Estimates, from a fitted model

For each compound: ML-estimated formation enthalpy [eV/atom]; ML-estimated highest phonon frequency [cm^-1]; ML-estimated melting point [K]; ML-estimated Young's modulus [GPa]; ML-estimated volume per atom [Å³]
Cs3Lu2H9 = -0.45 1406 900 31.0 19.55
Sn0.999Ag0.001I = -0.38 111 570 24.2 37.0
LiPb2O = -0.9 341 840 40.2 20.4
Sc6F7 = -3.0 427 1500 118 14.24
SrMg(CO3)2 = -2.4 1472 1300 102 11.31
Ta5Se3 = -0.59 234 2100 118 19.09
Mn2S = -0.52 366 1400 135 13.95
Eu5O3 = -2.4 217 1700 68 23.2